# Values estimated by a neural network for materials that may not exist (not first-principles results)

Q: What does ML-r2SCAN meta-GGA give for Zr4Al2Zn7Ga2 (I-4m2, no. 119)?
A: The σ_abs/V for a small spherical nanoparticle in water at λ = 400–700 nm is 12 μm²/μm³.